Estimated by a model fitted to DFT

* polar orthorhombic HfO2, +1 state of the interstitial In atom: estimated HSE06 migration barrier 1.64 eV